Estimated by a model fitted to DFT

When an extra C atom between lattice sites adjacent to Ba at a site normally held by Al in θ-Al2O3 is calculated with ML-predicted HSE06 (remark: shallow levels aren't counted), the +3/+2 transition level relative to the CBM (downward) is 6.42 eV. When the nearest-neighbour pair of Si occupying one Zr site and Be substituting for Zr in monoclinic ZrO2 is calculated with surrogate HSE06, the complex binding energy for total charge +2 is 0.87 eV. When Au migration by the interstitial mechanism in HfO2 (P21/c) (monoclinic, charge +2) is calculated with ML-estimated r2SCAN, the migration barrier is 3.31 eV. We ran ML-predicted HSE06 on Mg on the Si sublattice and substitutional F on the C site on neighbouring sites in 4H-SiC (remark: shallow levels aren't counted) and found that its +1/0 ionization level above the VBM is 1.83 eV.